ML estimates for materials that may not exist (not first-principles results).

Calculations on the interface of β-(AlₓGa₁₋ₓ)₂O₃ (x = 0.75) with β-(AlₓGa₁₋ₓ)₂O₃ (x = 0.375), coherently strained to (010)-oriented β-Ga₂O₃ with an ML model of a dielectric-dependent hybrid + SOC (remark: this method failed a lab check) yield a VBM of β-Al₁.₅Ga₀.₅O₃ relative to β-Al₀.₇₅Ga₁.₂₅O₃ of -0.1 eV. Calculations on Ge₁₀S₁₂Sb₂Ta₃Te₁₈ (space group C2/m) with ML-r²SCAN+rVV10 yield a plasma energy ħω_p of 1.3 eV.